Q: What does ML-r2SCAN+rVV10 give for P2/c ScNbO4(110) on P-3m1 BaMg2As2(10-11)?
A: The shortest distance across is 2.0 Å.

Task: estimate the ML-r2SCAN+rVV10 result for Fd-3m YPt2(100) on I-42d ZnGeAs2(110).
Answer: shortest distance across 2.4 Å

Task: estimate the ML-r2SCAN+rVV10 result for TiAl3(101) (I4/mmm) deposited on PbSe(100) (Fm-3m).
Answer: shortest distance across 2.4 Å

Q: What does ML-r2SCAN+rVV10 give for Ca(110) (Fm-3m) deposited on CrB(010) (Cmcm), coincidence cell 2?
A: The shortest distance across is 2.7 Å.

Task: estimate the ML-r2SCAN+rVV10 result for MgRh2O4(100) (Fd-3m) deposited on Ga2O3(100) (C2/m).
Answer: shortest distance across 1.9 Å

Task: estimate the ML-r2SCAN+rVV10 result for Fm-3m PbSe(100) on I4/mmm Ba2ZnN2(110), fit 3.
Answer: shortest distance across 2.4 Å

Q: What does ML-r2SCAN+rVV10 give for P6222 NbGe2(10-10) on Cmcm FeAl6(001), fit 2?
A: The shortest distance across is 2.4 Å.

Task: estimate the ML-r2SCAN+rVV10 result for NaN3(11-20) (R-3m) deposited on MgPd(110) (Pm-3m).
Answer: shortest distance across 2.2 Å

Task: estimate the ML-r2SCAN+rVV10 result for Nb5Si3(100) (I4/mcm) deposited on 4H SiC(10-10).
Answer: shortest distance across 2.1 Å

Task: estimate the ML-r2SCAN+rVV10 result for BP(111)A (F-43m) deposited on SrTiN2(001) (P4/nmm).
Answer: shortest distance across 1.5 Å

Q: What does ML-r2SCAN+rVV10 give for Fm-3m MgO(100) on P63/mmc WS2(0001)?
A: The shortest distance across is 3.0 Å.

Q: What does ML-r2SCAN+rVV10 give for ScN(100) (Fm-3m) deposited on TaO2(100) (P42/mnm)?
A: The shortest distance across is 2.1 Å.

Q: What does ML-r2SCAN+rVV10 give for Li3NbO4(100) (I-43m) deposited on GaP(100) (F-43m), coincidence cell 2?
A: The shortest distance across is 2.0 Å.

Q: What does ML-r2SCAN+rVV10 give for BaF2(110) (Fm-3m) deposited on Bi2TeO5(100) (Aem2)?
A: The shortest distance across is 2.6 Å.

Q: What does ML-r2SCAN+rVV10 give for I-42d CuBSe2(101) on Immm CsO(011)?
A: The shortest distance across is 2.8 Å.

Task: estimate the ML-r2SCAN+rVV10 result for I-42d AgAlS2(101) on P42/mnm SnO2(101), fit 2.
Answer: shortest distance across 1.7 Å

Task: estimate the ML-r2SCAN+rVV10 result for SnO2(100) (P42/mnm) deposited on Cu(111) (Fm-3m), coincidence cell 2.
Answer: shortest distance across 1.9 Å

Q: What does ML-r2SCAN+rVV10 give for P-3m1 Hf2N2S(01-11) on F-43m ZnS(110), fit 2?
A: The shortest distance across is 2.0 Å.

Task: estimate the ML-r2SCAN+rVV10 result for TiRe(100) (Pm-3m) deposited on InGaZnO4(11-20) (R3m).
Answer: shortest distance across 1.9 Å

Q: What does ML-r2SCAN+rVV10 give for NbFeSb(100) (F-43m) deposited on AlInAs2(001) (P-4m2) [zincblende (100)]?
A: The shortest distance across is 2.4 Å.

Q: What does ML-r2SCAN+rVV10 give for NbC(100) (Fm-3m) deposited on YB6(111) (Pm-3m)?
A: The shortest distance across is 1.6 Å.

Task: estimate the ML-r2SCAN+rVV10 result for LaBO3(101) (Pnma) deposited on FeSi(100) (P213).
Answer: shortest distance across 1.8 Å

Q: What does ML-r2SCAN+rVV10 give for FeCo(110) (Pm-3m) deposited on Rb2Te(111) (Fm-3m)?
A: The shortest distance across is 2.8 Å.

Task: estimate the ML-r2SCAN+rVV10 result for PrMg(100) (Pm-3m) deposited on LuNbO4(010) (C2/c).
Answer: shortest distance across 2.3 Å

Task: estimate the ML-r2SCAN+rVV10 result for TiO2(112) (I41/amd) deposited on TlBr(100) (Pm-3m).
Answer: shortest distance across 2.9 Å

Task: estimate the ML-r2SCAN+rVV10 result for Pt(111) (Fm-3m) deposited on CaO(100) (Fm-3m).
Answer: shortest distance across 2.2 Å

Q: What does ML-r2SCAN+rVV10 give for NbPd3(101) (I4/mmm) deposited on Ca2Ge(100) (Pnma)?
A: The shortest distance across is 2.5 Å.

Q: What does ML-r2SCAN+rVV10 give for I41/amd Sn(101) on F-43m InP(110)?
A: The shortest distance across is 2.6 Å.

Task: estimate the ML-r2SCAN+rVV10 result for NdScO3(100) (Pnma) deposited on Cu(100) (Fm-3m), coincidence cell 3.
Answer: shortest distance across 2.0 Å

Task: estimate the ML-r2SCAN+rVV10 result for NiSi2(111) (Fm-3m) deposited on AlP(110) (F-43m).
Answer: shortest distance across 2.3 Å

Task: estimate the ML-r2SCAN+rVV10 result for FePd(001) (P4/mmm) deposited on Rb2Se(111) (Fm-3m).
Answer: shortest distance across 2.8 Å

Task: estimate the ML-r2SCAN+rVV10 result for SrF2(110) (Fm-3m) deposited on CuGaO2(01-12) (R-3m).
Answer: shortest distance across 2.0 Å